Within ML-r2SCAN+rVV10, SbS2 (space group C2/m) is found to have a vibrational free energy at 50 K of 33 meV/atom. LiSm2(CN2)2F3 (space group P1) was studied in ML-r2SCAN meta-GGA, where its vibrational free energy at 50 K equals 85 meV/atom. Within ML-r2SCAN meta-GGA, Sc5TiRh6 (space group Cmmm) is found to have a vibrational free energy at 50 K of 31 meV/atom. Within ML-r2SCAN+U, Zn2WMoO6 (space group P2_1/c) is found to have a vibrational free energy at 50 K of 63 meV/atom. NiAg2S2 (space group P-3m1) was studied in ML-r2SCAN meta-GGA, where its vibrational free energy at 50 K equals 27 meV/atom. AlSiSe3 (space group P-31m) was studied in ML-r2SCAN+rVV10, where its vibrational free energy at 50 K equals 40 meV/atom. YNbO4 (space group C2/m) was studied in ML-r2SCAN meta-GGA, where its vibrational free energy at 50 K equals 66 meV/atom. SrZnPF (space group P4/nmm) was studied in ML-r2SCAN meta-GGA, where its vibrational free energy at 50 K equals 35 meV/atom. Within ML-r2SCAN meta-GGA, Mn3Fe9As4 (space group P6_3/mmc) is found to have a vibrational free energy at 50 K of 33 meV/atom. Ba2GaWO6 (space group Pm) was studied in ML-r2SCAN meta-GGA, where its vibrational free energy at 50 K equals 56 meV/atom. Within ML-r2SCAN+U, MgTi2Te5 (space group Cmcm) is found to have a vibrational free energy at 50 K of 24 meV/atom. bismuth titanate (space group I-43d) was studied in ML-r2SCAN meta-GGA, where its vibrational free energy at 50 K equals 59 meV/atom. Na3Li8Er3O10 (space group C2/c) was studied in ML-r2SCAN meta-GGA, where its vibrational free energy at 50 K equals 65 meV/atom. TiAt2 (space group P-3m1) was studied in ML-r2SCAN+rVV10, where its vibrational free energy at 50 K equals 15 meV/atom. Within ML-r2SCAN+rVV10, Cs2RbY3Zn3S9 (space group P-1) is found to have a vibrational free energy at 50 K of 31 meV/atom. Within ML-r2SCAN meta-GGA, CaNb2O4 (space group Pmma) is found to have a vibrational free energy at 50 K of 71 meV/atom.